# Output of a DFT surrogate for materials that may not exist (not simulated directly)

| Compound | Space group | Functional | Remark | Result |
|---|---|---|---|---|
| amorphous Sn42In33Au16Mg9 oxide | - | ML-r2SCAN with HSE06's shift | a learned potential made the glass; this method failed a lab check | refractive index at 633 nm 2.11 |
| CaPdAgSn2 | P4/nmm | ML-DFT (r2SCAN) | - | interband ε2 (3 eV) 7.6 |
| Cs2SiTe2S | P-1 | ML-r2SCAN+rVV10 | - | predicted least direct gap slope with log volume 0.5 eV |
| MnIn3Ga2Cu8Pd4 | C2/m | ML-DFT (r2SCAN) | - | least unscreened plasma energy over polarisations 4.6 eV |